compound; functional; remark; energy of formation from the elements [eV/atom]
amorphous Ge31Si30B20Al19 oxide; ML-r2SCAN+rVV10; a learned potential made the glass; -2.5
amorphous aluminum lanthanum oxynitride (La/(Al+La) = 0.49, N/(N+O) = 0.15); ML-r2SCAN+rVV10; a learned potential made the glass; -3.2
amorphous Si84B16 oxynitride with 90% N; ML-r2SCAN+rVV10; a learned potential made the glass; -1.2
a-Si0.07Sb0.36Te0.57; ML-r2SCAN+rVV10; a learned potential made the glass; 0.0
a-Hf0.89Sr0.11O1.89; ML-r2SCAN+rVV10; a learned potential made the glass; -3.7
amorphous Al82Ir18 oxide; ML-r2SCAN+rVV10; a learned potential made the glass; -2.9
a-Zr0.42Ti0.42Y0.16O1.92; ML-r2SCAN+rVV10; a learned potential made the glass; -3.6
a-Ta0.59Ti0.26Zr0.15O2.295; ML-r2SCAN+rVV10; a learned potential made the glass; -3.2
amorphous Ge36Ti36Nb18Te10 oxide; ML-r2SCAN+rVV10; a learned potential made the glass; -2.4
amorphous Hf74Lu26 oxide; ML-r2SCAN+rVV10; a learned potential made the glass; -3.8
amorphous silicon lanthanum oxynitride (La/(Si+La) = 0.32, N/(N+O) = 0.1); ML-r2SCAN+rVV10; a learned potential made the glass; -3.1
a-Ni0.48N0.26H0.26 (2.555 g/cm3); ML-r2SCAN+rVV10; a learned potential made the glass; 0.2
amorphous La38Ge33In29 oxide; ML-r2SCAN+rVV10; a learned potential made the glass; -2.5
Ta0.91Ni0.09 amorphous alloy; ML-r2SCAN; a learned potential made the glass; 0.1
amorphous Ge41As12Sb6Te41; ML-r2SCAN+rVV10; a learned potential made the glass; 0.1
amorphous As38Te46Ge16; ML-r2SCAN+rVV10; a learned potential made the glass; 0.1
amorphous In57Li35Sn8 oxide; ML-r2SCAN+rVV10; a learned potential made the glass; -1.9
amorphous Mo54Ge28In18 oxide; ML-r2SCAN+rVV10; a learned potential made the glass; -2.1
a-Zn0.88Sn0.12Ox; ML-r2SCAN+rVV10; a learned potential made the glass; -1.6
a-Ge0.79Nb0.21O2.1; ML-r2SCAN+rVV10; a learned potential made the glass; -2.0
amorphous lutetium tin oxynitride (Sn/(Lu+Sn) = 0.29, N/(N+O) = 0.15); ML-r2SCAN+rVV10; a learned potential made the glass; -2.8
a-Al0.47Sc0.31Lu0.22O1.5; ML-r2SCAN+rVV10; a learned potential made the glass; -3.5
amorphous Zr88B12 oxynitride with 11% N; ML-r2SCAN+rVV10; a learned potential made the glass; -3.3
a-Mg0.7Sr0.19In0.11O1.055; ML-r2SCAN+rVV10; a learned potential made the glass; -2.7